Estimates from a network trained on simulations for known or invented materials (not first-principles results).

ML-r2SCAN+rVV10 run on K2Li4BiSb (Pmm2), at 300 K finished: isotopically pure lattice thermal conductivity = 1.6 W/(m K)